Machine-learning estimates, not calculations

* Nb₃Sn (111) on top of CaI₂ (0001): estimated r2SCAN+rVV10 (remark: this method failed a lab check: work of separation) work of separation W_sep 0.52 J/m^2
* Cmcm HfTe5(010) on P4/mmm NbIr(100): estimated r2SCAN+rVV10 work of separation W_sep 1.98 J/m^2
* SrMg (111) on top of MgSiAs₂ (100): estimated r2SCAN+rVV10 (remark: this method failed a lab check: work of separation) work of separation W_sep 2.11 J/m^2
* MoSi₂ (110) on top of AuSn (0001): estimated r2SCAN+rVV10 work of separation W_sep 2.8 J/m^2
* Cu₃Au (111) on top of zircon-type ScPO₄ (100): estimated r2SCAN+rVV10 (remark: this method failed a lab check: a work of adhesion's change between two substrates) work of separation W_sep 0.57 J/m^2
* P-3m1 Mg3Sb2(10-11) on Fm-3m Li2Te(111): estimated r2SCAN+rVV10 work of separation W_sep 0.6 J/m^2
* PdAs₂ (110) on top of Cr (110): estimated r2SCAN+rVV10 work of separation W_sep 3.09 J/m^2
* ZrW₂ (110) on top of NbIr (110): estimated r2SCAN+rVV10 work of separation W_sep 5.21 J/m^2
* TlI (010) on top of MgGeN₂ (100): estimated r2SCAN+rVV10 work of separation W_sep 0.83 J/m^2
* Fm-3m Cu(100) on P63/mmc Co(10-10): estimated r2SCAN+rVV10 work of separation W_sep 3.69 J/m^2
* R-3m PtCoO2(01-12) on Pnnm PtGe2(110): estimated r2SCAN+rVV10 work of separation W_sep 1.55 J/m^2
* AlF₃ (01-12) on top of HoN (100): estimated r2SCAN+rVV10 work of separation W_sep 0.65 J/m^2
* V₂AlC (0001) on top of PtS (101): estimated r2SCAN+rVV10 (remark: this method failed a lab check: work of separation) work of separation W_sep 3.71 J/m^2
* Mg₂SiO₄ (100) on top of Ca₂Si (100): estimated r2SCAN+rVV10 work of separation W_sep 1.38 J/m^2
* InTe (100) on top of NbSe₂ (0001): estimated r2SCAN+rVV10 work of separation W_sep 0.5 J/m^2
* V₂AlC (0001) on top of SnWO₄ (010): estimated r2SCAN+rVV10 (remark: this method failed a lab check: work of separation) work of separation W_sep 1.35 J/m^2